Predictions of a model fitted to DFT for materials that may not exist (not calculations)

## GeMg19N10Te2 (space group P63/mmc)
ML-r2SCAN meta-GGA results
E_coh: 3.57 eV atom⁻¹

## Cl3Cs2Tl (space group Immm)
ML-r2SCAN+rVV10 results
E_coh: 3.23 eV atom⁻¹

## AuCaSbSr (space group F-43m)
ML-r2SCAN+rVV10 results
E_coh: 3.70 eV atom⁻¹

## Ba6Bi6Pd10Rh (space group P4/nmm)
ML-r2SCAN+rVV10 results
E_coh: 4.10 eV atom⁻¹